Machine-learning estimates, not calculations

[ML-estimated r²SCAN+rVV10] β-Li₃Sb(111) on top of tetragonal Nd₂O₂Te(103): work of separation W_sep = 0.8 J/m²
[ML-estimated r²SCAN+rVV10] cubic Yb(111) on top of Mn5Si3-type Ti₅Si₃(0001): work of separation W_sep = 2.2 J/m²
[ML-estimated r²SCAN+rVV10] cubic Li₂S(110) on top of tetragonal Na₂HgO₂(110): work of separation W_sep = 0.6 J/m²
[ML-estimated r²SCAN+rVV10] orthorhombic AgCuS(010) on top of monoclinic InTaO₄(010): work of separation W_sep = 0.7 J/m²